Q: What does ML-DFT (r2SCAN) give for Al$_8$Cu$_5$Ni$_5$YZn (space group I4mm)?
A: The plasma energy is 4.9 eV.

Q: What does ML-r²SCAN with HSE06 band edges give for interstitial H in Ca3SnSe (space group Pm-3m) (remark: further charges may be stable)?
A: The transition level ε(1+/0) measured from the VBM is 0.1 eV.

Task: estimate the ML-DFT (r2SCAN) result for amorphous Ir-Fe-Mo-Nb (34 at.% Fe, 8 at.% Mo and 5 at.% Nb, balance Ir) (remark: a learned potential made the glass; the modulus is about 15% above a fully relaxed glass's).
Answer: modulus of elasticity 167 GPa

Task: estimate the ML-r²SCAN+rVV10 result for the (3 0 1) surface of AgBiSeTe (space group Pnma) (from the bulk band edges).
Answer: IP 5.2 eV

Q: What does ML-r²SCAN+rVV10 give for α-Ge$_3$N$_4$(10$\bar{1}$0)/rock-salt GdSb(100) (remark: this method failed a lab check)?
A: The W$_{sep}$ is 1.7 J/m2.

Q: What does ML-r²SCAN+rVV10 give for Au(111) in contact with antifluorite-type Li$_2$O(111) (remark: this method failed a lab check)?
A: The W$_{sep}$ is 0.7 J/m2.

Q: What does ML-DFT (r2SCAN) give for the (10$\bar{1}$0) surface of BiHf$_2$S (space group P6$_3$/mmc)?
A: The surface formation energy is 0.8 J/m2.

Task: estimate the ML-r²SCAN+rVV10 with HSE06 band edges result for RuAl(110) on ThO2(110) (fluorite structure).
Answer: barrier height Φ$_{Bn}$ 2.9 eV